Machine-learning estimates, not calculations

- silicon, interstitial F atom with one Li atom in an interstitial position as its nearest neighbour: surrogate HSE06 binding energy of the complex formed via F_i(-1) + Li_i(+1) → F_i–Li_i(0) 0.89 eV
- α-quartz SiO2 in P3221, Fe on Si's site next to a vacancy of Si: ML-HSE06 (remark: shallow levels aren't counted) charge transition level (-1/-2) below the conduction band minimum 3.58 eV
- baddeleyite-type HfO2, extra, interstitial hydrogen atom beside a cobalt interstitial: ML-predicted HSE06 (remark: shallow levels aren't counted) transition level above valence band (+3/+2) 2.45 eV
- 4H-SiC in P63mc, vacancy of C next to interstitial Cl: surrogate HSE06 (remark: shallow levels aren't counted) 0/-1 ionization level above the VBM 2.62 eV